Estimated by a model fitted to DFT

ML-predicted r2SCAN+rVV10 predicts that Fd-3m CoCr2O4(100) on Pm-3m ScF3(100) has a separation work of 2.12 J/m^2.
ML-predicted r2SCAN+rVV10 gives Na(110) on MoSi-ended Mo3Si(001) (A15 structure) (remark: this method has passed no lab check, and failed one on pairs that react) an ideal work of separation (W_sep) of 1.52 J/m^2.
ML-predicted r2SCAN+rVV10 predicts that the Co2FeAl (110) [Fm-3m]/NbAs2 (20-1) [C2/m] interface has a separation work of 2.91 J/m^2.
ML-predicted r2SCAN+rVV10 predicts that the ZrSe2 (0001) [P-3m1]/Ag2MoO4 (111) [Fd-3m] interface has a separation work of 0.51 J/m^2.
ML-predicted r2SCAN+rVV10 gives the Ag (110) [Fm-3m]/NbIr3 (111) [Pm-3m] interface a separation work of 2.78 J/m^2.
ML-predicted r2SCAN+rVV10 predicts that the Zr (0001) [P6_3/mmc]/Sn (100) [I4_1/amd] interface has a separation work of 3.17 J/m^2.
ML-predicted r2SCAN+rVV10 predicts that P63mc BeO(11-20) on Pmmn CrSBr(001) has a separation work of 0.24 J/m^2.
ML-predicted r2SCAN+rVV10 gives the V (110)/Ta-terminated Ta2B (001) interface (remark: this method has passed no lab check, and failed one on pairs that react) an ideal work of separation (W_sep) of 5.01 J/m^2.